Estimates, from a fitted model

Columns: ML-estimated band gap [eV]; ML-estimated thermal conductivity [W/(m K)]; ML-estimated Young's modulus [GPa]
La2.8Y1.2Se3O4 is 1.8 2.5 87
silver gadolinium telluride AgGdTe2 is 1.1 0.9 53
lithium niobium tantalum oxide LiNb0.08Ta0.92O3 is 4.3 4.1 202
Al0.34In0.14Ga1.02O3N0.5 is 3.9 2.7 127
Hg0.8Pb0.2S is 1.7 0.47 37.3
lithium silver bismuth sulfide Li0.97Ag0.03BiS2 is 0.64 0.9 51
BeK2Ge3Se8 is 2.3 0.9 29.1
Cu5C6Se6 is 2.2 2.8 43.2
Rb0.9Cs0.1InSe2O6 is 4.6 1.5 47.8
Cs2AgBi0.06Sb0.94Br6 is 2.1 0.38 23.4
silver tin tungsten oxide Ag6Sn2W6O25 is 2.9 1.0 80
sodium mercury iodide NaHg2I5 is 2.5 0.36 14.3
PbS0.85Se0.15 is 0.41 1.3 72
orthorhombic K2NaAlP1.2As0.8 [#72] is 1.7 1.2 38.6
La6V3GaNi3S19 is 0.38 0.9 87
LaLiSiSe4 is 2.8 1.0 48.5
strontium molybdenum tungsten oxide Sr6Mo2W3O21 is 3.9 2.1 91
lithium indium selenide LiIn3Se5 is 2.0 2.1 39.1
AsGePZn is 1.7 10 114
zirconium nickel oxide ZrNiO3 is 3.6 6.0 231
ZnBeBaSO6 is 5.9 1.9 88
cesium tin lead iodide CsSn0.62Pb0.38I3 is 1.3 0.30 19.2
rubidium cesium gold iodide Rb0.7Cs0.3AuI3 is 1.1 0.43 16.1
strontium lutetium rhodium oxide Sr3LuRhO6 is 2.6 1.8 168
Br0.75I0.25K is 6.5 2.2 17.7
Cs2Sn0.55In0.45I5.93 is 1.4 0.31 13.3
monoclinic Co5S12Tb3 [#11] is 0.61 2.9 113
Pr4Te3O4 is 1.6 3.0 79
Cs2SnI5.1Cl0.9 is 1.4 0.38 12.9
manganese zirconium oxide MnZrO2 is 2.0 6.1 191
lithium chromium selenide LiCrSe2 is 0.9 1.7 79
GaSe0.85Te0.15 is 1.9 6.7 47.5